Surrogate-model predictions

estimated r2SCAN+rVV10 gives a L21 Co2MnSn(100)/orthorhombic PtGe2(110) stack a work of separation of 3.4 J/m².
estimated r2SCAN+rVV10 predicts that a tetragonal TeO2(101)/cubic antiperovskite Ca3PN(100) stack has a work of separation of 2.3 J/m².